# A fitted model's guesses for known or invented materials (not calculations)

compound; space group; method; polaronic electron mass [m_0]
CaSi7N10; Pc; ML-DFT-r2SCAN; 0.75
Na3Zn3Fe2Ge8P11; #203; ML-r2SCAN+rVV10 and r2SCAN; 0.58
K6BaSrBi4; #81; ML-r2SCAN+rVV10 and r2SCAN; 0.393
NaLaO2; #141; ML-DFT-r2SCAN; 0.73
Ba2SrCa2CdTe3S3; P-1; ML-r2SCAN+rVV10 and r2SCAN; 0.67
Al4SnSe7; #31; ML-r2SCAN+rVV10 and r2SCAN; 1.03
Mg2HfO4; #1; ML-DFT-r2SCAN; 0.74
Ca5Cu3Hg2O10; #2; ML-DFT-r2SCAN; 3.30
KBe2P3O10; #15; ML-DFT-r2SCAN; 1.03
CsLa(CO3)2; #15; ML-DFT-r2SCAN; 6.9
In7RhGeSe8; F-43m; ML-DFT-r2SCAN; 0.090
HfPtGe; #216; ML-DFT-r2SCAN; 0.59
NaHF2; #166; ML-DFT-r2SCAN; 1.78
NaLi2Al2InTe6; C2/m; ML-r2SCAN+rVV10 and r2SCAN; 0.68
Zn2In2S5; #186; ML-r2SCAN+rVV10 and r2SCAN; 0.149
Rb2Se5; #19; ML-r2SCAN+rVV10 and r2SCAN; 1.29
Cs(ZnH3)ZnH2; #62; ML-DFT-r2SCAN; 1.39
BeWO4; P-1; ML-DFT-r2SCAN; 11.9
MgAs2F12; P-1; ML-r2SCAN+rVV10 and r2SCAN; 2.07
RbSbUO6; #182; ML-DFT-r2SCAN; 14.0
La2Zr2O7 pyrochlore; -; ML-DFT-r2SCAN; 2.44
SrAlAg2BTe5; #82; ML-DFT-r2SCAN; 0.51
ordered Mg0.25Cd0.75S; #215; ML-r2SCAN+rVV10 and r2SCAN; 0.221
Sr7PrSn2SbO3; #38; ML-DFT-r2SCAN; 0.41